Predictions of a model fitted to DFT for materials that may not exist

ML-DFT (r2SCAN) run on Ti13Fe8Sn3O4 in R-3m finished: E_f = -0.94 eV/atom
ML-DFT (r2SCAN) run on SrMgCu2Ge2 in P-3m1 finished: E_f = -0.37 eV/atom
ML-DFT (r2SCAN) run on GaAlSiO4 in R3c finished: E_f = -2.59 eV/atom
ML-DFT (r2SCAN) run on Ti2Pd4In2B in I4/mmm finished: E_f = -0.52 eV/atom